Machine-learning estimates, not calculations

With estimated DFT-r2SCAN, we obtain for Pd diffusing interstitially in rhombohedral yttrium oxyfluoride (+2 charge state) a migration barrier of 1.48 eV.

With ML-DFT-r2SCAN, we obtain for Sb diffusing interstitially in α-quartz germanium dioxide (-1 charge state) a migration barrier of 1.21 eV.

With estimated DFT-HSE06, we obtain for B diffusing interstitially in β-silicon nitride (+3 charge state) a migration barrier of 0.81 eV.

Calculations on F diffusing interstitially in 3C-silicon carbide (+1 charge state) with surrogate DFT-HSE06 yield a migration barrier of 2.69 eV.